Surrogate-model predictions (not simulated directly)

ML-HSE06, on the structure from r²SCAN+U predicts that RaCu₂O₃ (I4₁/amd) has a high-frequency dielectric constant of 4.55. ML-HSE predicts that olivine-type CaMnGeO₄ has a high-frequency dielectric constant of 3.14. ML-r²SCAN gives InTiNbO₆ (P3̄1c) an ε∞ (r2SCAN) of 5.33. ML-r²SCAN gives InAl₂Sb₃ (Cmc2₁) a high-frequency dielectric constant of 11.2. ML-r²SCAN predicts that Ag₂InErSe₄ (Ima2) has a high-frequency dielectric constant of 8.3. ML-HSE gives ClNa₂FeV₂O₈ (P3̄) a high-frequency dielectric constant of 3.78. ML-r²SCAN predicts that Mg₄HgGePbS₇ (Cc) has an ε∞ (r2SCAN) of 5.96. ML-HSE predicts that Na2AgPS4 (I-4) has a high-frequency dielectric constant of 4.23. ML-r²SCAN predicts that CoInO₃ (P2₁/c) has an ε∞ (r2SCAN) of 6.86. ML-r²SCAN predicts that ordered CsCd₀.₂₅Mg₀.₇₅F₃ (R3̄m) has a high-frequency dielectric constant of 2.24. ML-r²SCAN predicts that RbTaS₂ (P6₃/mmc) has an ε∞ (r2SCAN) of 10.1. ML-r²SCAN predicts that ordered Al₀.₅Ga₀.₅AgHg₂S₄ (Pmn2₁) has a high-frequency dielectric constant of 7.26. ML-HSE gives CaSn(GaO₃)₂ (R3̄) a high-frequency dielectric constant of 3.33. ML-r²SCAN predicts that Li2MgI4O8 (Fmmm) has an ε∞ (r2SCAN) of 3.86. ML-HSE gives ordered In₀.₅Ga₀.₅Se (P3m1) a high-frequency dielectric constant of 7.18. ML-r²SCAN gives La₂Be₃Te₂As₂P₂ (Pnma) an ε∞ (r2SCAN) of 12.6.